Estimates from a network trained on simulations for real and hypothetical materials (not simulated directly):

Compound  Theory  Remark  Electron barrier [eV]
amorphous SrO on 4H-SiC  ML-r2SCAN with hybrid band edges  a learned potential made the glass; this method failed a lab check  -0.78